Predictions of a model fitted to DFT for real and hypothetical materials (not first-principles results):

crystal & space group & system & theory & work function [eV] \\
\hline
tetragonal Al3 Hf2 Ir1 & P4/nmm & (100) surface & ML-r2SCAN meta-GGA & 4.06 \\
tetragonal As1 Sc2 & P4/nmm & (001) surface & ML-r2SCAN meta-GGA & 2.71 \\